ML-r2SCAN gives amorphous Hf78N17P5 (remark: a learned potential made the glass) a mass density (ρ) of 13.22 g/cm^3.
ML-r2SCAN predicts that the (010) surface of Au4Y2Na [Pmmm, orthorhombic] has a specific surface energy of 0.68 J/m2.